Estimates, from a fitted model

For each compound: ML-estimated volume per atom [Å³ per atom]; ML-estimated thermal conductivity [W/(m K)]; ML-estimated enthalpy of formation [eV atom⁻¹]; ML-estimated shear modulus μ [GPa]
Ba$_2$CuH$_2$Cl$_3$O$_2$ = 18.98 0.95 -2.06 13
La$_3$IrO$_7$ = 14.29 2.63 -2.89 57
CoPS$_2$Se = 19.75 4.92 -0.42 20
Cs$_3$Hg = 85.0 4.84 -0.10 1.2
Sr$_{2.2}$Yb$_{0.05}$Er$_{0.015}$F$_{0.8}$ = 37.8 0.90 -1.56 9
Eu$_2$Y$_2$SnWO$_{11}$ = 13.04 2.14 -3.20 67
TeMo3Se7F6 = 22.0 1.20 -1.21 11
ClHgMnS = 23.4 1.15 -0.87 14
P-1 MgP$_4$O$_6$Br$_{10}$ = 25.8 1.16 -1.43 6.9
Nd$_7$GdAs$_2$O$_{17}$ = 14.48 1.57 -3.34 58
Mo$_6$P = 14.88 13.9 -0.19 110
Li$_3$PSe$_2$O$_2$ = 16.14 1.82 -1.78 18
P-1 NaBeP$_2$HO$_7$ = 11.21 2.02 -2.47 28
Cs$_3$K$_2$P$_5$S$_{10}$ = 29.2 0.98 -0.81 6.9
Ti$_2$N$_3$ = 9.77 9.3 -1.44 150
Sr$_3$Mn$_7$WN$_6$O$_{22}$ = 12.58 1.49 -1.64 29
BeH$_4$I$_3$N$_2$F$_3$ = 18.02 1.13 -0.99 6.2
Sr$_4$PtZr$_3$O$_{12}$ = 13.46 2.65 -3.20 80
Ba$_4$Al$_2$Te$_2$S$_5$ = 29.3 0.82 -1.96 21
P21/c HfAg5As3 = 18.55 2.27 -0.23 29
Cs2Rb2SnO4 = 24.0 0.80 -1.74 11
Ca$_2$In$_5$As$_5$ = 26.2 2.74 -0.63 31
K$_3$Sb(AsS$_4$)$_2$ = 27.4 0.93 -0.68 9
P2$_1$/m Na$_2$CuGe$_4$O$_{10}$ = 12.37 3.57 -1.88 33
CdH$_6$C$_2$CuIN = 13.46 1.04 -0.14 9
GaH$_6$IO$_4$ = 12.29 1.57 -1.17 11
CaKP$_{0.9}$N$_{0.1}$ = 28.8 1.73 -0.87 17
Gd5Rh3 = 23.8 5.6 -0.65 20
B$_3$C$_{15}$F$_{15}$N$_9$Sm = 14.99 2.29 -0.99 5.5
LiInAsNF$_6$ = 14.21 0.99 -2.10 12
Ag3TaSe2S2 = 26.6 0.74 -0.50 11
IrTe$_3$O$_8$ = 13.93 2.55 -1.03 33